{"compound": "melt-quenched amorphous Hf₁₉.₂Y₁₇O₆₃.₈", "method": "ML-r2SCAN+rVV10", "remark": "a learned potential made the glass", "density [g/cm³]": 7.52}
{"compound": "melt-quenched amorphous zinc-germanium-tellurium (19 at.% Zn, 50 at.% Ge and 31 at.% Te)", "method": "ML-r2SCAN+rVV10", "remark": "a learned potential made the glass", "density [g/cm³]": 5.43}
{"compound": "melt-quenched amorphous Ta₁₉.₉Al₈.₃Ga₃.₈O₆₇.₉", "method": "ML-r2SCAN+rVV10", "remark": "a learned potential made the glass", "density [g/cm³]": 6.48}
{"compound": "amorphous Ti78Pb14Nb8 oxide", "method": "ML-r2SCAN+rVV10", "remark": "a learned potential made the glass", "density [g/cm³]": 4.84}
{"compound": "amorphous iron-lead-phosphorus-carbon (70 at.% Fe, 13 at.% Pb, 11 at.% P and 6 at.% C)", "method": "ML-r²SCAN", "remark": "a learned potential made the glass", "density [g/cm³]": 8.00}
{"compound": "amorphous Al52Mg18Ga17Ge13 oxide", "method": "ML-r2SCAN+rVV10", "remark": "a learned potential made the glass", "density [g/cm³]": 3.71}
{"compound": "melt-quenched amorphous In₁₈Ga₁₁.₅Zr₈.₈O₆₁.₈", "method": "ML-r2SCAN+rVV10", "remark": "a learned potential made the glass", "density [g/cm³]": 6.05}
{"compound": "melt-quenched amorphous germanium-silicon-arsenic-tellurium (17 at.% Ge, 15 at.% Si, 9 at.% As and 59 at.% Te)", "method": "ML-r2SCAN+rVV10", "remark": "a learned potential made the glass", "density [g/cm³]": 4.89}